| crystal | functional | remark | hole barrier from the first layer into the second [eV] |
|---|---|---|---|
| Al0.125Ga0.875As/In0.875Al0.125As on GaAs(110) | ML-HSE06+SOC | this method failed a lab check | -0.38 |